Approximate values from a learned model for known or invented materials (not first-principles results).

Sc2ZrGa [P4/mmm] by ML-r2SCAN -> free-carrier plasma frequency 3.33 eV
As2Ba2Pt [No. 12], (010) slab by ML-r2SCAN+rVV10 -> vacuum work function 3.21 eV